Surrogate-model predictions for real and hypothetical materials.

ML-r²SCAN run on La7Ge2Se8I9 [P3] finished: band gap Eg neglecting spin-orbit coupling (r2SCAN) = 2.01 eV
ML-r²SCAN run on Zn2HfO4 [Pmn2_1] finished: band gap Eg neglecting spin-orbit coupling (r2SCAN) = 2.78 eV
ML-r²SCAN run on Sb2H7O2N3 [P-1] finished: band gap Eg neglecting spin-orbit coupling (r2SCAN) = 3.37 eV
ML-r²SCAN run on SrGeBr4 [C2/m] finished: band gap Eg neglecting spin-orbit coupling (r2SCAN) = 2.93 eV
ML-r²SCAN run on SrSnBr4 [C2/m] finished: band gap Eg neglecting spin-orbit coupling (r2SCAN) = 2.77 eV
ML-r²SCAN run on BaO3 [Pc] finished: band gap Eg neglecting spin-orbit coupling (r2SCAN) = 2.63 eV
ML-r²SCAN run on LaSc3S6 [P2_1/m] finished: band gap Eg neglecting spin-orbit coupling (r2SCAN) = 1.07 eV
ML-r²SCAN run on YPtAsO6 [P-31c] finished: band gap Eg neglecting spin-orbit coupling (r2SCAN) = 2.87 eV
ML-r²SCAN run on Ca3ScN3 [P2_1/c] finished: band gap Eg neglecting spin-orbit coupling (r2SCAN) = 2.38 eV
ML-r²SCAN run on C16H18Br2N2Ca [P21/m] finished: band gap Eg neglecting spin-orbit coupling (r2SCAN) = 3.75 eV
ML-r²SCAN run on Cs2Be3Te4 [Ibam] finished: band gap Eg neglecting spin-orbit coupling (r2SCAN) = 2.39 eV
ML-r²SCAN run on C11H11IN4Cl [P-1] finished: band gap Eg neglecting spin-orbit coupling (r2SCAN) = 2.43 eV